These calculated values have been blurred a little, so none is exact

With approximate HSE06, we obtain for a defect pair of Sc on the Al site and Y on the Al site in wurtzite aluminum nitride (space group P63mc) a binding energy (positive if they attract) (Fermi level at the valence band's top) of 0 eV. Calculations on a defect pair of Al on the Hf site and Ti on the Hf site in baddeleyite-type hafnium oxide with approximate HSE06 yield a binding energy (positive if they attract) (between neutral defects) of 0.32 eV.